# Learned estimates of DFT results for materials that may not exist

[ML-r2SCAN] Co₉₃Hf₅Fe₂ glass (remark: a learned potential made the glass): mass density = 9.4 g cm⁻³
[ML-r2SCAN+rVV10] amorphous Zn66Ba22Mg12 oxide (remark: a learned potential made the glass): mass density = 5.3 g cm⁻³
[ML-r2SCAN+rVV10] amorphous SnO₂-In₂O₃-GeO₂ (25.3 mol% GeO₂ and 20.5 mol% In₂O₃, balance SnO₂) (remark: a learned potential made the glass): mass density = 6.3 g cm⁻³
[ML-r2SCAN+rVV10] amorphous Ga₂O₃-ZnO (34.2 mol% Ga₂O₃, balance ZnO) (remark: a learned potential made the glass): mass density = 5.3 g cm⁻³
[ML-r2SCAN+rVV10] amorphous Al₂O₃-SiO₂-HfO₂ (27.1 mol% SiO₂ and 22.6 mol% HfO₂, balance Al₂O₃) (remark: a learned potential made the glass): mass density = 4.2 g cm⁻³
[ML-r2SCAN+rVV10] amorphous SnO₂-Al₂O₃-ZnO-Ga₂O₃ (23.5 mol% ZnO, 14.1 mol% Al₂O₃ and 3.5 mol% Ga₂O₃, balance SnO₂) (remark: a learned potential made the glass): mass density = 5.7 g cm⁻³
[ML-r2SCAN] amorphous Zn60B10Si20Zr10 (remark: a learned potential made the glass): mass density = 6.0 g cm⁻³
[ML-r2SCAN+rVV10] amorphous Te₃₈Ge₃₆Ga₂₁Sb₅ (remark: a learned potential made the glass): mass density = 5.4 g cm⁻³